# A fitted model's guesses for possibly hypothetical materials

ML-HSE gives RbY₃F₁₀ [Fm3̄m, #225] a predicted band gap of 9.27 eV.
ML-r²SCAN+rVV10 predicts that amorphous Si77Mg18B5 oxynitride with 19% N (remark: a learned potential made the glass) has a density of 2.54 g/cm³.
ML-r²SCAN with hybrid band edges gives the a-InYO₃/InAs interface (remark: a learned potential made the glass; this method failed a lab check) an electron barrier of 1.42 eV.
ML-r²SCAN+rVV10 gives amorphous AlMgOxNy (Al:Mg = 60:40, O:N = 92:8) (remark: a learned potential made the glass) a Young's modulus of 142 GPa.